Machine-learning estimates, not calculations

Q: What does ML-r²SCAN+rVV10 give for P21/c Co2Al9(001) on P-3m1 Mg3Sb2(10-11) (remark: this method failed a lab check: work of separation)?
A: The work of separation per unit area is 1.16 J/m^2.

Task: estimate the ML-r²SCAN+rVV10 result for an Al(001) coating on Si-ended Ti3SiC2(0001) (remark: this method has passed no lab check, and failed one on pairs that react).
Answer: interface separation energy 2.26 J/m^2

Task: estimate the ML-r²SCAN+rVV10 result for a Cr(110) coating on MoN-ended MoN(11−20) (remark: this method has passed no lab check, and failed one on pairs that react).
Answer: interface separation energy 4.02 J/m^2

Task: estimate the ML-r²SCAN+rVV10 result for CsCl-type TlCl(110) on top of tetragonal MgH2(100).
Answer: work of separation per unit area 0.32 J/m^2

Task: estimate the ML-r²SCAN+rVV10 result for orthorhombic Pt2Ge3(100) on top of hexagonal Nb3S4(10-10).
Answer: work of separation per unit area 1.8 J/m^2

Q: What does ML-r²SCAN+rVV10 give for orthorhombic BaAg2(011) on top of body-centered tetragonal In(101)?
A: The work of separation per unit area is 1.14 J/m^2.

Task: estimate the ML-r²SCAN+rVV10 result for bcc Mo(100) on top of tetragonal Ta4N5(001).
Answer: work of separation per unit area 5.53 J/m^2

Q: What does ML-r²SCAN+rVV10 give for fcc Cu(111) on top of cubic KBr(110) (remark: this method failed a lab check: work of separation)?
A: The work of separation per unit area is 0.42 J/m^2.

Q: What does ML-r²SCAN+rVV10 give for P42/nmc HfO2(001) on Fm-3m SrF2(111)?
A: The work of separation per unit area is 1.43 J/m^2.

Q: What does ML-r²SCAN+rVV10 give for P63/mmc WB2(0001) on P63/mmc Lu(10-10)?
A: The work of separation per unit area is 4.08 J/m^2.

Task: estimate the ML-r²SCAN+rVV10 result for hexagonal NbSi2(10-10) on top of hexagonal C(0001).
Answer: work of separation per unit area 0.76 J/m^2

Task: estimate the ML-r²SCAN+rVV10 result for rutile IrO2(110) on top of B27-TiB(210).
Answer: work of separation per unit area 4.72 J/m^2